Estimates from a network trained on simulations for known or invented materials:

When LiZr2TaC2O2 (R-3m, No. 166) is calculated with ML-r²SCAN, the shear modulus is 99 GPa.